Estimated by a model fitted to DFT

hexagonal NdGa$_{2}$ (0001)/fcc Cu (100) by ML-estimated r2SCAN+rVV10 -> work of interfacial separation 2.7 J/m²
orthorhombic Sr$_{3}$As$_{4}$ (110)/cubic SrS (100) by ML-estimated r2SCAN+rVV10 -> work of interfacial separation 0.57 J/m²
B20 PdGa (100)/tetragonal Ti$_{5}$Si$_{4}$ (001) by ML-estimated r2SCAN+rVV10 -> work of interfacial separation 3.09 J/m²
P-3c1 Mg4Nb2O9(0001) on Immm CsO(010) by ML-estimated r2SCAN+rVV10 -> work of interfacial separation 1.19 J/m²